ML-r²SCAN+rVV10 gives amorphous Ga34Si15Se51 (remark: a learned potential made the glass) a density of 4.41 g/cm³.
ML-r2SCAN gives a-Co76Na11B13 (remark: a learned potential made the glass) a density of 7.09 g/cm³.